Source of all values: a machine-learned model estimating the named method's output, not calculations or measurements. Some random noise has been added.

With ML-estimated HSE06, the E_bind (positive = bound) for neutral pair from neutral constituents for a copper–palladium defect pair (Cu_Si–Pd_Si) in zinc-blende SiGe (an ordered alloy) is 0.25 eV.
With ML-estimated r²SCAN, the segregation energy per dopant atom for one S atom in an interstitial position at the buried interface of Sr5Ge3-covered Ge(110) (remark: an idealized interface) is -4.4 eV.
Based on ML-estimated HSE06, the binding energy of the complex (neutral defects, energy cost of separating the pair) for Bi on O's site next to interstitial Na in ZrSiO4 (I41/amd) is estimated at 3.1 eV.
Property: binding energy E_b for neutral pair from neutral constituents (energy released on pairing); system: a vacancy of S next to Ge on Mo's site in 2H-MoS2 (P63/mmc); ML-estimated HSE06 value: 2.13 eV.
